Neural-network predictions for real and hypothetical materials (not first-principles results).

Task: estimate the ML-r²SCAN+U and HSE06 result for Ni₂Si₃O₈ (C2/m).
Answer: ε(0) 8.7

Task: estimate the ML-r2SCAN meta-GGA result for crystalline V3TaN4 on amorphous HfO2 (remark: a learned potential made the glass).
Answer: unrelaxed W_sep 1.95 J m-2

Task: estimate the ML-HSE06 with spin–orbit coupling result for the junction between GaAsSb (Sb fraction 0.6875) and InAlAs (In fraction 0.1875), pseudomorphic on MgS₀.₇₅Te₀.₂₅(001) (remark: this method failed a lab check).
Answer: ΔEc (In₀.₁₈₇₅Al₀.₈₁₂₅As relative to GaAs₀.₃₁₂₅Sb₀.₆₈₇₅) 0.10 eV

Task: estimate the ML-HSE06 hybrid DFT result for AgIn(CO₃)₂ (R3̄).
Answer: estimated electronic band gap 4.03 eV

Task: estimate the ML-HSE06 hybrid DFT result for Cd₃Te₄W₆S₁₁ (P1̄).
Answer: optical permittivity ε_opt 10.1

Q: What does ML-r²SCAN with HSE06 band edges give for Al on Zn's site in Zn2Hf2AsP3 (C2) (in the growth that favours it most) (remark: further charges may be stable)?
A: The defect formation energy E^f for a mid-gap Fermi level is 0.19 eV.

Task: estimate the ML-r²SCAN+rVV10 result for amorphous Al₂₃.₉Si₈.₅Y₅Ca₁.₂O₆₁.₅ (remark: a learned potential made the glass).
Answer: density 3.25 g/cm^3

Q: What does ML-r²SCAN+rVV10 with HSE06 band edges give for I4/mmm Sr2ZnN2(110) on Cmcm Ta3N5(001)?
A: The ΔEv (Sr₂ZnN₂ relative to Ta₃N₅) is 0.13 eV.

Task: estimate the ML-r2SCAN meta-GGA result for amorphous SiO2/HfO2 with an oxide layer of 75% Nd and 25% Sm (remark: a learned potential made the glass; this method failed a lab check; the HfO2 is largely crystalline).
Answer: ΔVth -0.562 V

Task: estimate the ML-r2SCAN meta-GGA result for DyCu7Al5 (P4/mmm) (remark: 4f levels left out).
Answer: estimated electronic band gap 0.00 eV

Q: What does ML-HSE06 hybrid DFT give for C₁₀H₁₃N₃O₇ (P2₁)?
A: The estimated electronic band gap is 4.25 eV.

Q: What does ML-r2SCAN meta-GGA give for a dilute P solute in Ag (Fm-3m)?
A: The heat of solution ΔH_sol from the pure element is 0.77 eV.

Task: estimate the ML-r2SCAN meta-GGA result for a dilute Mn solute in Re (P63/mmc).
Answer: heat of solution ΔH_sol from the pure element 0.22 eV

Task: estimate the ML-r²SCAN with HSE06 band edges result for SiGe(110) covered by LaIr₂ (remark: this method failed a lab check).
Answer: Schottky barrier to the conduction band 0.70 eV

Q: What does ML-r2SCAN meta-GGA give for Sr₃Co(CN)₃ (P1̄)?
A: The electron band mass is 1.06 m0.

Q: What does ML-HSE06 hybrid DFT give for Mg2AuTaO6 (P21/m)?
A: The optical permittivity ε_opt is 4.49.